ML-HSE06+SOC predicts that In0.1875Al0.8125As0.5P0.5/GaAs0.875Sb0.125 on GaAs(001) (remark: this method failed a lab check) has a valence band offset (first layer relative to the second layer) of -0.89 eV.
ML-r2SCAN+rVV10 predicts that MgZn$_{2}$O$_{3}$ (No. 44) has a CBM effective mass of 0.28 m₀.
ML-DFT-r2SCAN predicts that AgScSe2 (P-3m1) has a predicted bandgap of 1.00 eV.
ML-r2SCAN+rVV10 gives bilayer TiGeTe (remark: this method failed a lab check) an interlayer separation energy of 0.462 J m⁻².
ML-HSE06 on a learned potential's paths gives Cu migration by the interstitial mechanism in Ba3Gd3Cu3Mo2S15 (Cmcm) (charge: 1, path: the easiest) an E$_{mig}$ of 0.41 eV.
ML-r2SCAN with hybrid band edges gives a film of a-Ca$_{0.9}$Al$_{0.1}$O$_{1.05}$ on 1L-WS$_{2}$ (remark: a learned potential made the glass; this method failed a lab check) a conduction-edge offset (insulator relative to the semiconductor) of 2.92 eV.
ML-DFT-r2SCAN predicts that Ag3SbS4 (I-42m) has an effective mass of a hole (m*$_{h}$) of 0.91 m₀.
ML-DFT-r2SCAN predicts that BaAlO$_{2}$(O$_{2}$) (No. 1) (remark: without LO-TO splitting) has a top zone-centre optical mode of 1140 cm^-1.
ML-r2SCAN+rVV10 predicts that Ba$_{2}$MgSn$_{3}$Br$_{12}$ (No. 1) has an E$_{f}$ of -1.50 eV/atom.
ML-DFT-r2SCAN predicts that Hg3OCl4 (P213) (at 300 K) has a lattice thermal conductivity κ$_{l}$ in the absence of isotopic disorder of 0.38 W/m-K.
ML-HSE06+SOC gives GaAs/Hg0.3125Zn0.6875S on GaAs(001) (remark: this method failed a lab check) a valence band offset (first layer relative to the second layer) of 1.05 eV.
ML-r2SCAN+rVV10 predicts that Cd2SbAs3F16 (C2/m) has a CBM effective mass of 1.55 m₀.
ML-DFT-r2SCAN gives Ba$_{4}$Pd$_{2}$Cu (No. 8) a predicted bandgap of 0.00 eV.
ML-r2SCAN+rVV10 with HSE06 band edges gives CuPN$_{2}$(110) covered by LaZn(111) (remark: this method failed a lab check) an n-SBH of 2.03 eV.
ML-DFT-r2SCAN gives CaAgZn4 (F-43m) a shear modulus G of 34.2 GPa.
ML-r2SCAN+rVV10 predicts that amorphous zinc silicon hafnium oxide (Si/(Zn+Si+Hf) = 0.27, Hf/(Zn+Si+Hf) = 0.13) (remark: a learned potential made the glass) has a density of 5.23 g/cm³.
ML-DFT-r2SCAN gives the (10-1) surface of K3TaO4 (P2/c) an ionization potential of 3.72 eV.
ML-r2SCAN+rVV10 predicts that I4/mmm Sr4P2O(001) on Cc Cu2GeSe3(010) (remark: this method failed a lab check) has a work of interfacial separation of 1.00 J m⁻².
ML-DFT-r2SCAN gives amorphous Si81Sn12Ga7 oxide (remark: a learned potential made the glass) a zero-frequency dielectric constant of 4.79.
ML-DFT-r2SCAN predicts that Na$_{2}$InGeO$_{3}$F (No. 31) has a CBM effective mass of 0.79 m₀.
ML-r2SCAN+rVV10 predicts that amorphous tin indium tungsten oxide (In/(Sn+In+W) = 0.25, W/(Sn+In+W) = 0.04) (remark: a learned potential made the glass) has a formation energy E$_{f}$ of -1.77 eV/atom.
ML-DFT-r2SCAN predicts that amorphous Hf82Al14Ta4 oxide (remark: a learned potential made the glass) has a zero-frequency dielectric constant of 18.0.
ML-r2SCAN+rVV10 gives the (111) surface of BaAl4Te7 (Pmn21) (from the bulk band edges) an ionization potential of 5.41 eV.
ML-DFT-r2SCAN predicts that LaPd3 on ZnS(110) has an areal energy density of the interface of -0.14 J m⁻².
ML-r2SCAN+rVV10 with HSE06 band edges gives the Cr(110)/wurtzite-structured BeO(11−20) interface an n-SBH of 4.85 eV.
an ML model of the study of a defect (r2SCAN, against HSE06's band edges) predicts that Y on Zr's site in ZrO2 (Ibam) (remark: further charges may be stable) has a defect formation energy at mid-gap under the most favorable growth conditions of 0.25 eV.
ML-r2SCAN+rVV10 predicts that 1L-Sb$_{2}$Te$_{3}$ contacted by Re(10-10) has a work per unit area to rigidly separate the interface of 3.46 J m⁻².
ML-DFT-r2SCAN gives LaTaO$_{4}$ (No. 13) (T = 300 K) a lattice thermal conductivity κ$_{l}$ in the absence of isotopic disorder of 6.4 W/m-K.
ML-DFT-r2SCAN predicts that Cs$_{3}$LuSe$_{3}$ (No. 167) has a CBM effective mass of 0.46 m₀.
ML-DFT-r2SCAN gives SrCa$_{2}$Ga$_{2}$ (No. 88) an E$_{f}$ of -0.40 eV/atom.
ML-DFT-r2SCAN predicts that a neutral Ta vacancy in TaNi5Be2 (Cmmm) (Ta-rich) has a defect formation energy of 2.70 eV.
ML-DFT-HSE06 predicts that the point defect Nb$_{\mathrm{Hf}}$ in Ba$_{4}$Hf$_{3}$O$_{10}$ (No. 42) (remark: further charges may be stable) has a (+/0) thermodynamic transition level above the valence band edge of 3.85 eV.